Neural-network predictions for materials that may not exist (not first-principles results).

Task: estimate the ML-r²SCAN+rVV10 result for HfSbSe glass (atomic ratio Hf:Sb:Se = 10:22:68) (remark: a learned potential made the glass).
Answer: Young's modulus 22.7 GPa

Task: estimate the ML-r²SCAN+rVV10, quasi-harmonic to first order result for Fr2GeO3 (C2/m, no. 12).
Answer: mean linear thermal expansion at 300 K by r2SCAN 20.6 10⁻⁶/K